Learned estimates of DFT results for possibly hypothetical materials.

crystal & symmetry & functional & E$_f$ [eV atom⁻¹] \\
\hline
InSn3Pt4Rh8 & P63/mmc & ML-DFT-r2SCAN & -0.31 \\